Estimates for ideal, clean interfaces

Within estimated r2SCAN+rVV10, an AlTi4N3(0001)/TaGe2(0001) junction is found to have a work per unit area to separate the interface into two free surfaces of 5.46 J/m^2. I4/mmm Bi2O2Te(101) on I41/amd LuVO4(100) was studied in estimated r2SCAN+rVV10, where its work per unit area to separate the interface into two free surfaces equals 0.45 J/m^2. the Pt3Sn(111)–orthorhombic perovskite-structured LaInO3(010) interface was studied in estimated r2SCAN+rVV10 (remark: this method failed a lab check: a work of adhesion's change between two substrates), where its reversible work per unit area to separate the interface into two free surfaces equals 1.95 J/m^2. Within estimated r2SCAN+rVV10, a Sr4P2O(101)/Ge2As2Te5(0001) junction is found to have a work per unit area to separate the interface into two free surfaces of 0.7 J/m^2. Within estimated r2SCAN+rVV10, the In(101)–rock salt-structured NbN(110) interface (remark: this method has passed no lab check, and failed one on pairs that react) is found to have a reversible work per unit area to separate the interface into two free surfaces of 2.09 J/m^2. P2/c NiWO4(120) on Pmc21 AlGaN2(100) [wurtzite (11-20)] was studied in estimated r2SCAN+rVV10, where its work per unit area to separate the interface into two free surfaces equals 2.42 J/m^2. Fdd2 Au2O3(100) on P63/mmc WSe2(0001) was studied in estimated r2SCAN+rVV10, where its work per unit area to separate the interface into two free surfaces equals 0.48 J/m^2. Within estimated r2SCAN+rVV10, a monoclinic BiVO4(010)/ZnPdF6(01-12) junction is found to have a work per unit area to separate the interface into two free surfaces of 0.97 J/m^2.